Estimates, from a fitted model

# ML-estimated band gap energy [eV]; ML-estimated Young's modulus [GPa]
Al<sub>0.9</sub>In<sub>0.1</sub>N is 5.0 290
orthorhombic KRbGa<sub>2</sub>Se<sub>4</sub> (Cmcm, No. 63) is 2.6 31
Tl<sub>6</sub>Cd<sub>9</sub>Ni<sub>2</sub>Te<sub>12</sub>Se<sub>2</sub> is 0.8 33
NaCdSb is 0.50 34
K<sub>0.5</sub>Rb<sub>2</sub>VAg<sub>0.5</sub>S<sub>4</sub> is 1.8 23
Ag<sub>2</sub>Ga<sub>2</sub>GeSe<sub>6</sub> is 2.0 49
K<sub>3</sub>Y<sub>3</sub>ZnSnS<sub>9</sub> is 2.7 51
Ba<sub>12</sub>Al<sub>4</sub>Si<sub>2</sub>Bi<sub>2</sub>Se<sub>25</sub> is 2.0 47
LiBeSi<sub>3</sub>HO<sub>8</sub> is 8.1 120
Ag<sub>5</sub>GaSe<sub>4</sub> is 1.0 39
K7FeTe2Pd3O14 is 1.5 76
AgInSe4Si is 2.2 45
NaH<sub>4</sub>C<sub>4</sub>SO<sub>6</sub>F<sub>3</sub> is 4.2 21
Ho<sub>2</sub>CdPdSe<sub>5</sub> is 1.2 60
tetragonal Ca<sub>2</sub>ZnS<sub>2</sub>F<sub>2</sub> (I4/mmm, No. 139) is 3.8 100
Cs2ZrCl5.82I0.18 is 4.3 18
KAsH<sub>2</sub>O<sub>3</sub> is 5.2 30
cubic HgAu<sub>2</sub>Se<sub>4</sub> (Fd-3m, No. 227) is 0.79 37
Sr<sub>3</sub>N<sub>0.92</sub>O<sub>0.06</sub>Sb<sub>0.99</sub>V<sub>0.01</sub> is 1.1 90
LiTi5CrO12 is 2.2 190
Cu<sub>2</sub>GeSe<sub>0.8</sub>S<sub>2.2</sub> is 1.5 78
monoclinic LaBr<sub>5</sub>O<sub>14</sub> (C2, No. 5) is 4.8 38
TbH<sub>3</sub> is 2.5 130
PrFeS3 is 0.69 90